These calculated values have been blurred a little, so none is exact.

The approximate HSE06 (+/0) donor level above the valence band for a vacancy on the nitrogen sublattice paired with zinc substituting for aluminum in wurtzite aluminum nitride is 1.36 eV.
For the junction between Ga0.0625In0.9375As and InP0.375As0.625 on a (001) InAs substrate, the approximate HSE06 + spin-orbit coupling conduction band lineup (InAs0.625P0.375 measured from In0.9375Ga0.0625As) is about 0.25 eV.
The table lists the approximate r2SCAN upper bound to the energy barrier for migration in three dimensions for interstitial nickel diffusion in monoclinic zirconia (q = 0) as 2.90 eV.
The approximate r2SCAN energy change on moving the impurity from bulk germanium to the interface for an interstitial sodium impurity at the film-substrate interface of Si0.5Ge0.5 on Ge(001) (0.78×10¹⁴ cm⁻²) (remark: the alloy is an ordered stand-in) is about 0.0 eV.
At the approximate r2SCAN+rVV10 with HSE06 band edges level, the valence band lineup (Te3SeO8 measured from RuSi) for the Te3SeO8(001)/RuSi(110) heterointerface is about -2.06 eV.
The value we adopt for the approximate HSE06 + spin-orbit coupling shift in the Schottky barrier for electrons of Si0.5Ge0.5 contacted by amorphous Ti0.50(Si,Ge)0.50 (sample 10) with Al in place of Ge at site 3 of plane 3 (neighboring atoms: 2 Ge, 2 Si) is about 0.3 eV.
Method: approximate r2SCAN; property: (-/2-) double acceptor level above the valence band; structure: interstitial hydrogen paired with zirconium substituting for yttrium in C-type yttrium oxide; value: 5.07 eV.
Approximate r2SCAN predicts the energy difference, bulk interstitial in InP minus principal interface site for In0.5Ga0.5As on InP(001) with Cl incorporated interstitially at the interface (1.43×10¹⁴ cm⁻²) (remark: a nearly equal site gives another shift) to be 0.57 eV.
The approximate r2SCAN+rVV10 functional places the separation work for C2 Ni5Ge3(100) on F-43m GaN(100) (remark: this method failed a lab check: work of separation) at 3.9 J m⁻².
If approximate r2SCAN+rVV10 with HSE06 band edges is used for the In2Se3-oct/MoTe2 vdW heterojunction (remark: unreliable, as it has next to no gap), the resulting conduction band lineup (In2Se3-oct measured from MoTe2) is about -1.18 eV.
Result for Ge on Ga's site next to Zn on Ga's site in beta-Ga2O3 (C2/m), approximate r2SCAN level, (+/0) donor level above the valence band: -0.1 eV.
Method: approximate r2SCAN; property: Gibbs energy of GB segregation; structure: the Ag host with K solute at T = 550 K; value: -0.9 eV.
Within the approximate r2SCAN approximation, the work of adhesion Wad for rigid separation for crystalline Ir3Re on amorphous Al2O3 (remark: a learned potential made the glass) takes the value about 1.2 J m⁻².
Based on approximate HSE06, the (2-/3-) triple acceptor level above the valence band for titanium substituting for zirconium paired with magnesium substituting for zirconium in monoclinic zirconia is estimated at 4.2 eV.
For a TiN/InAlP2(001) Schottky contact (remark: this method failed a lab check: a barrier's change between two contacts on one III–V crystal; this method failed a lab check: a barrier's change between two nitrides or other such compounds on Si or Ge), the hole injection barrier expected from approximate r2SCAN with HSE06 band edges is about 1.2 eV.
